Compound	Functional	Remark	Static relative permittivity
amorphous Ge/Zn-doped SnO2 (14 cation % Ge and 5 cation % Zn)	ML-DFT-r2SCAN	a learned potential made the glass	14
amorphous Si28.7Ca14.1O28.6N28.6	ML-DFT-r2SCAN	a learned potential made the glass	10
amorphous Zr-Ba-Ti-O (cation ratio Zr:Ba:Ti = 43:41:16)	ML-DFT-r2SCAN	a learned potential made the glass	17
amorphous Sn86Ni14 oxide	ML-DFT-r2SCAN	a learned potential made the glass	15